Neural-network predictions for materials that may not exist.

[ML-HSE06 + SOC] interface of GaSb with Zn0.75Mg0.25S0.3125Te0.6875, pseudomorphic on GaSb(001) (remark: this method failed a lab check): conduction band offset Ec(Zn0.75Mg0.25S0.3125Te0.6875) − Ec(GaSb) = 0.23 eV
[ML-HSE06 + SOC] interface of InxAl1−xAs (x = 0.5) with InxGa1−xSb (x = 0.0625), pseudomorphic on AlSb(001) (remark: this method failed a lab check): conduction band offset Ec(In0.0625Ga0.9375Sb) − Ec(In0.5Al0.5As) = 0.24 eV